Machine-learning estimates, not calculations

Calculations on Pm-3m TiRu(100) on P6/mmm YB2(10-11) with ML-r2SCAN+rVV10 yield a work of separation W_sep of 4.04 J/m^2. With ML-r2SCAN+rVV10, we obtain for orthorhombic GdAlO₃(100) with a rhombohedral GeTe(112̄0) overlayer a work of separation W_sep of 0.49 J/m^2. With ML-r2SCAN+rVV10, we obtain for cubic ScB₁₂(111) with a bct In(101) overlayer a work of separation W_sep of 2.07 J/m^2. Calculations on orthorhombic perovskite SrNbO₃(101) with a cubic LaNi₂(100) overlayer with ML-r2SCAN+rVV10 yield a work of separation W_sep of 2.11 J/m^2. With ML-r2SCAN+rVV10, we obtain for tetragonal Ba₂ZnN₂(110) with an orthorhombic Cu₂SnTe₃(010) overlayer (remark: this method failed a lab check: work of separation) a work of separation W_sep of 0.89 J/m^2. Calculations on tetragonal LaOCl(001) with an orthorhombic ScGe(001) overlayer with ML-r2SCAN+rVV10 (remark: this method failed a lab check: work of separation) yield a work of separation W_sep of 0.5 J/m^2. With ML-r2SCAN+rVV10, we obtain for a Na(110)/LaScO₃(001) (orthorhombic perovskite structure) stack (remark: this method failed a lab check: a work of adhesion's change between two substrates) a work of separation W_sep of 0.62 J/m^2. With ML-r2SCAN+rVV10, we obtain for full-Heusler Co₂MnAl(111) with a D03-ordered Fe₃Al(100) overlayer a work of separation W_sep of 5.22 J/m^2. With ML-r2SCAN+rVV10, we obtain for tetragonal Nb₃Si(110) with a β-Ta₂N(101̄0) overlayer a work of separation W_sep of 4.85 J/m^2. With ML-r2SCAN+rVV10, we obtain for CsCl-type YAg(100) with an orthorhombic ZrGe₂(010) overlayer a work of separation W_sep of 3.29 J/m^2. Calculations on Fd-3m PrMg2(111) on Pm-3m Sc3InN(111) with ML-r2SCAN+rVV10 yield a work of separation W_sep of 2.28 J/m^2. Calculations on Pna21 BeSiN2(010) on Pnma BaCl2(001) with ML-r2SCAN+rVV10 yield a work of separation W_sep of 0.55 J/m^2.